Zr2CuAu (space group #40); ML-DFT-r2SCAN; ρ_0λ product 16.4 ×10⁻¹⁶ Ω m²
MgSc13Al14AgGeRh10 (space group #99); ML-DFT-r2SCAN; ρ_0λ product 23.9 ×10⁻¹⁶ Ω m²
YPtZnSi2 (space group #119); ML-DFT-r2SCAN; ρ_0λ product 20.6 ×10⁻¹⁶ Ω m²
LaZr4Ru5 (space group P4/mmm); ML-DFT-r2SCAN; ρ_0λ product 19.5 ×10⁻¹⁶ Ω m²
Na6Sr2Er12Ga3As9 (space group Pmm2); ML-DFT-r2SCAN; ρ_0λ product 59.0 ×10⁻¹⁶ Ω m²
ScCu3Re3NiP7 (space group #186); ML-DFT-r2SCAN; ρ_0λ product 51.0 ×10⁻¹⁶ Ω m²
Zn5Pt4In (space group #123); ML-DFT-r2SCAN; ρ_0λ product 12.1 ×10⁻¹⁶ Ω m²
Mg7Al3Rh (space group Pm-3m); ML-DFT-r2SCAN; ρ_0λ product 18.6 ×10⁻¹⁶ Ω m²
Mn4GeB3Pt24 (space group Fm-3m); ML-DFT-r2SCAN; ρ_0λ product 14.5 ×10⁻¹⁶ Ω m²
V3GaB4 (space group #47); ML-DFT-r2SCAN; ρ_0λ product 13.9 ×10⁻¹⁶ Ω m²
YPtAuGa2 (space group #129); ML-DFT-r2SCAN; ρ_0λ product 12.5 ×10⁻¹⁶ Ω m²
Ir8AlGa2 (space group C2/m); ML-DFT-r2SCAN; ρ_0λ product 16.7 ×10⁻¹⁶ Ω m²
Y3CuIn2 (space group #65); ML-DFT-r2SCAN; ρ_0λ product 20.2 ×10⁻¹⁶ Ω m²
La4BaSeS2 (space group #10); ML-r²SCAN+rVV10; ρ_0λ product 30.1 ×10⁻¹⁶ Ω m²
La4SiSbS2 (space group #10); ML-r²SCAN+rVV10; ρ_0λ product 31.2 ×10⁻¹⁶ Ω m²
PrCo2Ga (space group P2/m); ML-DFT-r2SCAN; ρ_0λ product 22.3 ×10⁻¹⁶ Ω m²
Ca2LaAg2In2 (space group #166); ML-DFT-r2SCAN; ρ_0λ product 19.8 ×10⁻¹⁶ Ω m²
SrZr3Pd8 (space group R3m); ML-DFT-r2SCAN; ρ_0λ product 20.3 ×10⁻¹⁶ Ω m²
IrAgZn (space group P4/nmm); ML-DFT-r2SCAN; ρ_0λ product 12.9 ×10⁻¹⁶ Ω m²
Co2Cu6NiSn3 (space group Fm-3m); ML-DFT-r2SCAN; ρ_0λ product 14.9 ×10⁻¹⁶ Ω m²
Hf4AlSnN2 (space group #166); ML-DFT-r2SCAN; ρ_0λ product 16.1 ×10⁻¹⁶ Ω m²
Pd2BiSb (space group #187); ML-r²SCAN+rVV10; ρ_0λ product 10.9 ×10⁻¹⁶ Ω m²
Sc6Y5Au (space group #12); ML-DFT-r2SCAN; ρ_0λ product 34.4 ×10⁻¹⁶ Ω m²
TiNb2Ni5P4 (space group #160); ML-DFT-r2SCAN; ρ_0λ product 32.4 ×10⁻¹⁶ Ω m²
BaAg2Sn2 (space group #12); ML-DFT-r2SCAN; ρ_0λ product 17.2 ×10⁻¹⁶ Ω m²
Y3Al3CuZn2 (space group P-62m); ML-DFT-r2SCAN; ρ_0λ product 20.7 ×10⁻¹⁶ Ω m²
TeTi2Sc9 (space group #12); ML-DFT-r2SCAN; ρ_0λ product 43.4 ×10⁻¹⁶ Ω m²
Nb5RuPd4 (space group P4/mmm); ML-DFT-r2SCAN; ρ_0λ product 9.0 ×10⁻¹⁶ Ω m²
PuCr4In3Sn15Au (space group C2); ML-DFT-r2SCAN; ρ_0λ product 42.1 ×10⁻¹⁶ Ω m²
La5NiPt2 (space group #55); ML-DFT-r2SCAN; ρ_0λ product 24.7 ×10⁻¹⁶ Ω m²
Ba2CaGa3Rh2 (space group #63); ML-DFT-r2SCAN; ρ_0λ product 23.6 ×10⁻¹⁶ Ω m²
SrIr2Zn5 (space group #71); ML-DFT-r2SCAN; ρ_0λ product 16.3 ×10⁻¹⁶ Ω m²